However they are worded, all statements below give machine-learned estimates of the named method's results, not calculations or measurements. Some random noise has been added.

This section concerns CuAu(101)/YB6(111) with 6.1 atoms/nm² of Zr between film and substrate (remark: not checked against measurements), whose relaxed interfacial work of separation in ML-predicted r2SCAN meta-GGA is 2.4 J m-2.
Checked the ML-predicted HSE06 hybrid DFT E_bind (neutral pair from neutral constituents, energy released on pairing) for a substitutional Mo dopant neighboring a substitutional Ag dopant (Mo_Ge–Ag_Ge) in Ge and got 0.65 eV.
Density functional theory with ML-predicted r2SCAN meta-GGA puts the segregation energy (minimum dopant energy over interface sites minus its energy within the semiconductor) for a single N atom replacing Ge at the PdCu/Ge(100) interface (remark: an idealized interface) at -1.45 eV.
We consider interstitial Co at the interface of SiGe(100) with an overlayer of LuSi (remark: an idealized interface), for which the ML-predicted r2SCAN meta-GGA bulk-to-interface transfer energy (dopant energy at the best interface site minus that in the semiconductor) is about -1.5 eV.
For substitutional vanadium next to interstitial Ru in cubic carbon (C) (Fd3̄m), the pairing energy for neutral defects (positive means attraction) expected from ML-predicted HSE06 hybrid DFT is 3.4 eV.
For the Eb (neutral pair from neutral constituents, isolated defects minus complex) for Br on N's site next to interstitial Li in wurtzite AlN (P63mc), the ML-predicted HSE06 hybrid DFT value is 0.52 eV.
The ML-predicted r2SCAN meta-GGA functional places the work of separation for the NiAl(110)/MgF2(100) interface after the addition of 3.6 atoms of F per square nanometre (remark: not checked against measurements) at 0.6 J m-2.
Going by ML-predicted HSE06 hybrid DFT, the binding energy of the complex for neutral defects (positive if bound) for an O–Pt defect pair (O_{Si}–Pt_{Ge}) in zinc-blende Si0.5Ge0.5 (chemically ordered alloy) should be about 1.9 eV.
Entry for an interstitial Zn atom sitting between the V3Si (A15) film and the Si(110) surface (remark: an idealized interface): ML-predicted r2SCAN meta-GGA dopant segregation energy = -2.1 eV.
This section concerns a nearest-neighbor Ga_{Sn}–Fe_{i} pair in cassiterite (SnO2), whose pair binding energy (positive means attraction) for neutral defects in ML-predicted HSE06 hybrid DFT is 3.6 eV.
